Estimated by a model fitted to DFT

With surrogate r2SCAN+rVV10, we obtain for the interface between AgMg (110) and BeAl$_2$O$_4$ (100) (olivine structure) (remark: this method failed a lab check: a work of adhesion's change between two substrates) an ideal work of separation of 1.97 J m-2.
With surrogate r2SCAN+rVV10, we obtain for a film of TiCoSb (110) [F-43m] on La$_2$SiO$_5$ (10-1) [P2$_1$/c] an ideal work of separation of 1.48 J m-2.
Calculations on a film of CuSe$_2$ (101) [Pnnm] on InP (110) [F-43m] with surrogate r2SCAN+rVV10 (remark: this method failed a lab check: work of separation) yield an ideal work of separation of 0.58 J m-2.
With surrogate r2SCAN+rVV10, we obtain for a film of ScGe (010) [Cmcm] on SrPd$_2$ (100) [Fd-3m] an ideal work of separation of 2.33 J m-2.
Calculations on Fm-3m Pd(110) on P212121 Ag2SiO3(001) with surrogate r2SCAN+rVV10 (remark: this method failed a lab check: work of separation) yield an ideal work of separation of 2.14 J m-2.
With surrogate r2SCAN+rVV10, we obtain for a film of YGa$_2$ (10-11) [P6/mmm] on LiBr (100) [Fm-3m] (remark: this method failed a lab check: work of separation) an ideal work of separation of 0.39 J m-2.
Calculations on a film of TbTe (100) [Fm-3m] on Cu$_{15}$Si$_4$ (100) [I-43d] with surrogate r2SCAN+rVV10 yield an ideal work of separation of 1.56 J m-2.
With surrogate r2SCAN+rVV10, we obtain for a film of In (110) [I4/mmm] on LaCuOSe (100) [P4/nmm] (remark: this method failed a lab check: work of separation) an ideal work of separation of 0.68 J m-2.
Calculations on Fm-3m Co2FeSi(111) on Cmcm Pd3Te2(110) with surrogate r2SCAN+rVV10 yield an ideal work of separation of 3.28 J m-2.
With surrogate r2SCAN+rVV10, we obtain for a film of NbN (10-12) [P-6m2] on Al (100) [Fm-3m] an ideal work of separation of 3.35 J m-2.
With surrogate r2SCAN+rVV10, we obtain for a film of HgPo (110) [Fm-3m] on HfMo$_2$ (110) [Fd-3m] an ideal work of separation of 3.03 J m-2.
With surrogate r2SCAN+rVV10, we obtain for P213 CoSi(110) on Fm-3m MgSe(100) (remark: this method failed a lab check: work of separation) an ideal work of separation of 0.45 J m-2.
With surrogate r2SCAN+rVV10, we obtain for a film of LaGa$_2$ (10-12) [P6/mmm] on ThRh$_3$ (100) [Pm-3m] an ideal work of separation of 3.78 J m-2.
With surrogate r2SCAN+rVV10, we obtain for a film of YSb (100) [Fm-3m] on WC (10-10) [P-6m2] an ideal work of separation of 1.63 J m-2.
With surrogate r2SCAN+rVV10, we obtain for a film of BeF$_2$ (10-11) [P3$_1$21] on ZnSe (110) [F-43m] an ideal work of separation of 0.29 J m-2.
With surrogate r2SCAN+rVV10, we obtain for a film of Nb$_2$GaC (10-10) [P6$_3$/mmc] on GdTaO$_4$ (010) [P2/c] (remark: this method failed a lab check: work of separation) an ideal work of separation of 0.85 J m-2.